Task: estimate the ML-r2SCAN meta-GGA result for a-HfO₂ covered by Ga (remark: a learned potential made the glass).
Answer: unrelaxed work of separation 0.8 J/m²